Surrogate-model predictions

Formula & Space group & System & Theory & Remark & Result \\
\hline
monoclinic HfO2 & P21/c & F replacing an O atom next to Te in place of one O atom & estimated HSE06 & shallow levels aren't counted & E(-1/-3) − E_VBM 5.69 eV \\
α-Al2O3 & - & Ag_Al-Mg_Al complex & ML-estimated HSE06 & shallow levels aren't counted & location of ε(+2/+1) above the valence band edge 0.06 eV \\